Values estimated by a neural network for known or invented materials:

[ML-RPBE] orthorhombic Ga₂SeS₂ (1 1 2) (space group Imm2): RPBE ΔE_ads(*H) = 0.37 eV
[an ML model of a dielectric-dependent hybrid + spin-orbit coupling] β-Ga₀.₅Al₁.₅O₃–β-Ga₀.₇₅Al₁.₂₅O₃ heterointerface (substrate: β-Ga₂O₃(010)) (remark: this method failed a lab check): conduction-band edge of β-Al₁.₂₅Ga₀.₇₅O₃ above that of β-Al₁.₅Ga₀.₅O₃ = -0.17 eV
[ML-DFT-r2SCAN] Hf₀.₇₇Mg₀.₂₃O₀.₇₉N₀.₆₅ glass (remark: a learned potential made the glass): static k value = 22.0
[ML-r²SCAN with HSE06's shift] Ge₁₇Te₄₉Se₃₄ glass (at.%) (remark: a learned potential made the glass; this method failed a lab check): estimated E_Tauc = 0.90 eV